ML-r2SCAN with HSE06 band edges predicts that ZrNi2Ga on GaN(10-10) (remark: this method failed a lab check) has an electron barrier of 0.87 eV.
ML-r2SCAN with HSE06 band edges gives ErS on 6H-SiC(0001) (remark: this method failed a lab check; 4f levels left out) an electron barrier of 1.18 eV.
ML-r2SCAN with HSE06 band edges predicts that Mg2Er on c-BN(001) (remark: this method failed a lab check; 4f levels left out) has an electron barrier of 3.18 eV.
ML-r2SCAN with HSE06 band edges predicts that the HfOs/GaAs (001) interface (remark: this method failed a lab check) has an electron barrier of 0.50 eV.